amorphous Hf32.2Sr1.7O66.1 by ML-r2SCAN (remark: a learned potential made the glass) => static dielectric constant 19
amorphous Sn58Al29Zn13 oxide by ML-r2SCAN (remark: a learned potential made the glass) => static dielectric constant 13
amorphous Zn48Mg19In18W15 oxide by ML-r2SCAN (remark: a learned potential made the glass) => static dielectric constant 15
amorphous Al26.4Si11.3O62.3 by ML-r2SCAN (remark: a learned potential made the glass) => static dielectric constant 7.0
amorphous Ti22.8Hf5.2Nb4.6O67.4 by ML-r2SCAN (remark: a learned potential made the glass) => static dielectric constant 28
amorphous Hf18.2La15.7Ta1.8O64.3 by ML-r2SCAN (remark: a learned potential made the glass) => static dielectric constant 22
amorphous Hf–Zr–O–N (26.4 at.% Hf, 11.3 at.% Zr, 36.1 at.% O and 26.2 at.% N) by ML-r2SCAN (remark: a learned potential made the glass) => static dielectric constant 26
amorphous Hf–B–O–N (30.2 at.% Hf, 12.3 at.% B, 15 at.% O and 42.6 at.% N) by ML-r2SCAN (remark: a learned potential made the glass) => static dielectric constant 21
amorphous Sn18.7Si9Hf5.7O66.7 by ML-r2SCAN (remark: a learned potential made the glass) => static dielectric constant 12
amorphous Ta22.5W3.5In2.9O71.1 by ML-r2SCAN (remark: a learned potential made the glass) => static dielectric constant 18
amorphous Hf20.3Mg19.5O60.2 by ML-r2SCAN (remark: a learned potential made the glass) => static dielectric constant 16
amorphous W18.3Al7.9P2O71.8 by ML-r2SCAN (remark: a learned potential made the glass) => static dielectric constant 8
amorphous Ti12.5Hf11Zn11Nb2.2O63.4 by ML-r2SCAN (remark: a learned potential made the glass) => static dielectric constant 22
amorphous Ca25.7W8.4In6O59.9 by ML-r2SCAN (remark: a learned potential made the glass) => static dielectric constant 14
amorphous Nb32La68 by ML-r2SCAN (remark: a learned potential made the glass) => static dielectric constant 20
amorphous Sb35Hf33B32 oxide by ML-r2SCAN (remark: a learned potential made the glass) => static dielectric constant 12
amorphous As33W31Al21Si15 oxide by ML-r2SCAN (remark: a learned potential made the glass) => static dielectric constant 6.8
amorphous Ta52Lu48 oxide by ML-r2SCAN (remark: a learned potential made the glass) => static dielectric constant 17
amorphous GeSe (atomic ratio Ge:Se = 33:67) by ML-r2SCAN (remark: a learned potential made the glass) => static dielectric constant 8
amorphous S73Lu17Mg10 oxide by ML-r2SCAN (remark: a learned potential made the glass) => static dielectric constant 6.0
amorphous Ti70Sc30 oxide by ML-r2SCAN (remark: a learned potential made the glass) => static dielectric constant 28
amorphous Si51Al29P20 oxide by ML-r2SCAN (remark: a learned potential made the glass) => static dielectric constant 4.4
amorphous Ta16.5Zr10.7Te3.4O69.4 by ML-r2SCAN (remark: a learned potential made the glass) => static dielectric constant 20
amorphous Nb13.8Hf11.3Al7.1O67.8 by ML-r2SCAN (remark: a learned potential made the glass) => static dielectric constant 18